Estimated by a model fitted to DFT

Calculations on migration of the Co interstitial in Si (2+ charge state) with ML-estimated HSE06 yield a migration barrier of 0.69 eV. With ML-HSE06, we obtain for the Y_Ga–Y_Ga complex in GaSb an E_bind (Y_Ga× + Y_Ga× -> (Y_Ga-Y_Ga)×, energy released on pairing) of -0.09 eV. With surrogate HSE06, we obtain for the Ag_Mo–Ca_Mo complex in 2H-MoS2 (No. 194) an E_bind (Ag_Mo× + Ca_Mo′ -> (Ag_Mo-Ca_Mo)′, energy released on pairing) of 1.13 eV. Calculations on diffusion of O-site Se via O vacancies in rutile GeO2 (neutral charge state) with surrogate HSE06 yield a migration barrier of 3.95 eV. With estimated HSE06, we obtain for the Sc_Si–Mn_i complex in 4H-SiC (No. 186) (remark: shallow levels aren't counted) a (0/−1) thermodynamic transition level above the valence band edge of 2.57 eV. Calculations on migration of the Ru interstitial in rhombohedral LiTaO3 (neutral charge state) with ML-estimated HSE06 yield a migration barrier of 1.43 eV. Calculations on Si on Al's site next to interstitial C in wurtzite AlN (P63mc) with ML-HSE06 yield an E_bind (Si_Al• + C_i′ -> (Si_Al-C_i)×, energy released on pairing) of 1.25 eV. Calculations on Ga on O's site next to Sn on In's site in bixbyite In2O3 (Ia-3) with estimated HSE06 (remark: shallow levels aren't counted) yield a (+4/+2) thermodynamic transition level above the valence band edge of 1.56 eV.